Surrogate-model predictions

ML-predicted HSE gives a Fe–C defect pair (Fe_i–C_O) in ferroelectric orthorhombic HfO2 an E_bind (> 0 is attractive) for C_O⁺⁴ + Fe_i⁺² ⇌ (C_O-Fe_i)⁺⁶ of -0.23 eV.